{"compound": "BP(110) on a SrSi6N8(100) substrate", "method": "ML-r2SCAN+rVV10 with HSE06 band edges", "valence offset (film less substrate) [eV]": 1.94}
{"compound": "amorphous Si46Y26Zr18Al10 oxynitride with 38% N", "method": "ML-r2SCAN+rVV10", "remark": "a learned potential made the glass", "density [g/cm³]": 4.06}
{"compound": "Rb2Ag2HfS4", "space_group": "C222", "method": "ML-r2SCAN+rVV10", "hole mass [m_e]": 1.08}
{"compound": "orthorhombic NaZr2O4(OH)·H2O", "space_group": "Fdd2", "method": "ML-r²SCAN", "static permittivity": 16.0}